Machine-learning estimates, not calculations

Immm V3B4(001) on F-43m InAs(110)
functional: surrogate r2SCAN+rVV10
remark: this method failed a lab check: work of separation
interface separation energy: 2.64 J m⁻²

fcc Pt(110) on cubic ZnS(100)
functional: surrogate r2SCAN+rVV10
remark: this method failed a lab check: work of separation
interface separation energy: 2.11 J m⁻²

hexagonal MoN(10-10) on tetragonal Bi2O2Te(101)
functional: surrogate r2SCAN+rVV10
remark: this method failed a lab check: work of separation
interface separation energy: 1.53 J m⁻²

fcc Cu(111) on cubic TmAu(110)
functional: surrogate r2SCAN+rVV10
interface separation energy: 2.8 J m⁻²

cubic Co2MnGa(110) on rhombohedral Bi2Se3(0001)
functional: surrogate r2SCAN+rVV10
remark: this method failed a lab check: work of separation
interface separation energy: 1.12 J m⁻²

Cmcm ZrSi2(010) on P-3m1 CaMg2As2(0001)
functional: surrogate r2SCAN+rVV10
remark: this method failed a lab check: work of separation
interface separation energy: 1.71 J m⁻²

L12 VRh3(100) on orthorhombic CoGe2(201)
functional: surrogate r2SCAN+rVV10
interface separation energy: 4.25 J m⁻²

monoclinic Nb2Se3(10-1) on fcc Co(100)
functional: surrogate r2SCAN+rVV10
interface separation energy: 1.68 J m⁻²

tetragonal Ta2Ni(211) on SnSe(100) (Pnma)
functional: surrogate r2SCAN+rVV10
remark: this method failed a lab check: work of separation
interface separation energy: 2.39 J m⁻²

tetragonal TiAl(001) on zinc-blende ZnTe(100)
functional: surrogate r2SCAN+rVV10
remark: this method failed a lab check: work of separation
interface separation energy: 2.27 J m⁻²

cubic RhSi(110) on CsCl-type NdZn(110)
functional: surrogate r2SCAN+rVV10
interface separation energy: 2.83 J m⁻²

P63/mmc Mg(0001) on P63/mmc LaSeF(0001)
functional: surrogate r2SCAN+rVV10
remark: this method failed a lab check: work of separation
interface separation energy: 0.55 J m⁻²

rhombohedral PdCoO2(0001) on cubic Pd3Sn(111)
functional: surrogate r2SCAN+rVV10
interface separation energy: 4.11 J m⁻²

CrB-type NiB(010) on spinel ZnRh2O4(110)
functional: surrogate r2SCAN+rVV10
remark: this method failed a lab check: work of separation
interface separation energy: 2.54 J m⁻²

orthorhombic BaAg2(011) on orthorhombic CaH2(001)
functional: surrogate r2SCAN+rVV10
remark: this method failed a lab check: work of separation
interface separation energy: 1.07 J m⁻²

hexagonal PtSn(10-10) on cubic SrMnO3(100)
functional: surrogate r2SCAN+rVV10
remark: this method failed a lab check: work of separation
interface separation energy: 1.79 J m⁻²

tetragonal CuGaSe2(101) on orthorhombic TlI(010)
functional: surrogate r2SCAN+rVV10
interface separation energy: 0.35 J m⁻²

P21/m TaSe3(10-2) on Pm-3m YAg(110)
functional: surrogate r2SCAN+rVV10
interface separation energy: 1.96 J m⁻²

fcc Al(110) on hexagonal YGa2(11-20)
functional: surrogate r2SCAN+rVV10
interface separation energy: 1.84 J m⁻²

P4/mmm CuAu(101) on Ibam SiSe2(110)
functional: surrogate r2SCAN+rVV10
remark: this method failed a lab check: work of separation
interface separation energy: 0.42 J m⁻²

fcc Ag(110) on C40 TaGe2(10-10)
functional: surrogate r2SCAN+rVV10
interface separation energy: 2.2 J m⁻²

hexagonal ScB2(10-11) on orthorhombic CaCl2(110)
functional: surrogate r2SCAN+rVV10
remark: this method failed a lab check: work of separation
interface separation energy: 0.71 J m⁻²

tetragonal MgF2(110) on monoclinic YNbO4(22-1)
functional: surrogate r2SCAN+rVV10
interface separation energy: 0.89 J m⁻²

tetragonal Sn(100) on orthorhombic ScGe(010)
functional: surrogate r2SCAN+rVV10
interface separation energy: 1.53 J m⁻²

Fm-3m Rh(111) on I41/amd Zr9S2(001)
functional: surrogate r2SCAN+rVV10
interface separation energy: 5.15 J m⁻²

fcc Cu(111) on rhombohedral YOF(01-12)
functional: surrogate r2SCAN+rVV10
remark: this method failed a lab check: work of separation
interface separation energy: 0.82 J m⁻²

B2 TbMg(110) on CsCl-type LiTl(110)
functional: surrogate r2SCAN+rVV10
interface separation energy: 1.44 J m⁻²

Na(110) bonded to Ti-terminated Ti2GaC(0001)
functional: surrogate r2SCAN+rVV10
remark: this method has passed no lab check, and failed one on pairs that react
work of interfacial separation per unit area: 1.39 J m⁻²

orthorhombic Ag2SO4(001) on tetragonal Rb2HgO2(001)
functional: surrogate r2SCAN+rVV10
interface separation energy: 0.4 J m⁻²

cubic FeRh(110) on hexagonal Mg(10-11)
functional: surrogate r2SCAN+rVV10
interface separation energy: 2.48 J m⁻²

hexagonal Ti2GaC(0001) on orthorhombic Cs2Se3(010)
functional: surrogate r2SCAN+rVV10
remark: this method failed a lab check: work of separation
interface separation energy: 1.9 J m⁻²

orthorhombic antiperovskite Sr3SiO(100) on tetragonal InGaAs2(100) [zincblende (110)]
functional: surrogate r2SCAN+rVV10
interface separation energy: 0.99 J m⁻²